Machine-learning estimates, not calculations

ML-predicted HSE06 gives the P_Se substitutional defect and C at a site normally held by W on neighbouring sites in bulk 2H-WSe2 a binding energy (positive if they attract) (C_W(-1) + P_Se(-1) → C_W–P_Se(-2)) of -0.28 eV.